Values estimated by a neural network for known or invented materials:

When Ba3Tm2Cu2PtO10 in C2/m, #12 is calculated with ML-r2SCAN (remark: without LO-TO splitting), the highest Γ-point phonon frequency is 647 1/cm.
When Sc6UN8 in P-1, #2 is calculated with ML-r2SCAN (remark: without LO-TO splitting), the highest Γ-point phonon frequency is 699 1/cm.
When ferric molybdate in P2_13, #198 is calculated with ML-r²SCAN+U (remark: without LO-TO splitting), the highest Γ-point phonon frequency is 1012 1/cm.
When Mg30CdFeO32 in P4/mmm, #123 is calculated with ML-r²SCAN+U (remark: without LO-TO splitting), the highest Γ-point phonon frequency is 641 1/cm.
When SmTiO2N in P2_1, #4 is calculated with ML-r²SCANh (remark: without LO-TO splitting), the highest Γ-point phonon frequency is 828 1/cm.
When orthorhombic neodymium orthoborate is calculated with ML-r2SCAN (remark: without LO-TO splitting), the highest Γ-point phonon frequency is 1378 1/cm.
We ran ML-r2SCAN on DySO4F in P2_1/c, #14 (remark: without LO-TO splitting) and found that its highest Γ-point phonon frequency is 1245 1/cm.
We ran ML-r2SCAN on Zr2NiSi4SbTe in I4mm, #107 (remark: without LO-TO splitting) and found that its highest Γ-point phonon frequency is 372 1/cm.
When Y2Ti2S5Se2 in C2/m, #12 is calculated with ML-r2SCAN (remark: without LO-TO splitting), the highest Γ-point phonon frequency is 355 1/cm.
We ran ML-r2SCAN on BaSc2(SO3)4 in P-1, #2 (remark: without LO-TO splitting) and found that its highest Γ-point phonon frequency is 1094 1/cm.
We ran ML-PBE0 on ordered Ba0.5Sr0.5Cd3O4 in Amm2, #38 (remark: without LO-TO splitting) and found that its highest Γ-point phonon frequency is 541 1/cm.
We ran ML-r²SCAN+U on LiMnH4P4O14 in P-1, #2 (remark: without LO-TO splitting) and found that its highest Γ-point phonon frequency is 3366 1/cm.